Estimates, from a fitted model

For each compound: ML-estimated band gap energy [eV]; ML-estimated shear modulus G [GPa]; ML-estimated bulk modulus [GPa]; ML-estimated average volume per atom [Å^3]
Ge2O7Pr2 is 4.7 53 126 13.55
Cs1.8Rb0.2SnBr6 is 3.1 5.8 10.9 35.7
BaTbAgTe2.85S0.15 is 1.4 21.1 39.0 31.4
P21/c LaAsSe4 is 1.5 16.3 35.9 27.5
MoS0.1Se1.9 is 1.5 34.3 47.2 19.95
Li2Mg2HgO4 is 3.3 53 98 11.04
Ama2 Eu0.98Sr0.02HgGeSe4 is 2.0 16.6 35.7 27.4
Sn0.5Ge0.5S is 1.4 20.6 39.6 22.6
ZnO0.73S0.27 is 2.9 39.5 116 13.91
Mg2PbO4 is 2.8 65 137 11.75
P21/c Ba2SbPtO6 is 2.2 52 144 14.11
I4/m Ba1.95Sr0.05CaWO6 is 3.6 56 120 14.83
Ca0.4Sr0.6Mg2N2 is 2.9 69 99 14.00
Sn0.4Ge0.6S is 1.4 20.7 36.9 22.4
FeLa6Na4O9S3 is 2.3 38.6 80 17.55
Ag5PS3.88O0.12Br2 is 2.5 9.5 34.3 22.5